Surrogate-model predictions

Compound & Functional & Remark & Work of separation [J/m²] \\
\hline
film of cubic potassium hexafluorosilicate (111) on rhombohedral gallium oxide (0001) & surrogate r2SCAN+rVV10 & - & 0.6 \\
film of rhombohedral alumina(0001) on tetragonal lanthanum oxyfluoride (101) & surrogate r2SCAN+rVV10 & - & 1.7 \\
film of cubic LaPb3(100) on α-V3S(110) & surrogate r2SCAN+rVV10 & - & 1.7 \\
Pm-3m CoAl(110) on P6422 TaSi2(0001) & surrogate r2SCAN+rVV10 & - & 4.2 \\
film of orthorhombic niobium monoboride (111) on rhombohedral Ca2PI(0001) & surrogate r2SCAN+rVV10 & this method failed a lab check: work of separation & 0.4 \\
Pnma SrSnO3(010) on Pnma LaYO3(100) & surrogate r2SCAN+rVV10 & - & 1.6 \\
film of rhombohedral RbYS2(10-11) on tetragonal barium titanate (100) & surrogate r2SCAN+rVV10 & - & 0.7 \\
film of orthorhombic chromium monoboride (021) on α-CdP2(100) & surrogate r2SCAN+rVV10 & this method failed a lab check: work of separation & 2.4 \\